{"formula": "Y2Pt4ZnSn3", "sg": "P-4m2", "xc": "ML-r2SCAN meta-GGA", "unscreened Drude plasma energy [eV]": 4.39}
{"formula": "Ru2AuAl3", "sg": "P4/mmm", "xc": "ML-r2SCAN meta-GGA", "unscreened Drude plasma energy [eV]": 5.28}
{"formula": "RhV2S4", "sg": "C2/m", "xc": "ML-r2SCAN meta-GGA", "unscreened Drude plasma energy [eV]": 1.76}
{"formula": "Sc2Pd3Ag4", "sg": "C2/m", "xc": "ML-r2SCAN meta-GGA", "unscreened Drude plasma energy [eV]": 4.19}
{"formula": "YScPtCu", "sg": "Amm2", "xc": "ML-r2SCAN meta-GGA", "unscreened Drude plasma energy [eV]": 3.79}
{"formula": "AgAu3", "sg": "Cmmm", "xc": "ML-r2SCAN meta-GGA", "unscreened Drude plasma energy [eV]": 8.65}
{"formula": "Sc3CuGe2", "sg": "Pnma", "xc": "ML-r2SCAN meta-GGA", "unscreened Drude plasma energy [eV]": 1.83}
{"formula": "Y23C6", "sg": "Fm-3m", "xc": "ML-r2SCAN meta-GGA", "unscreened Drude plasma energy [eV]": 1.14}